Learned estimates of DFT results for known or invented materials.

With ML-LDA, we obtain for IrTe2 (P-1, no. 2) a shear modulus of 39.8 GPa.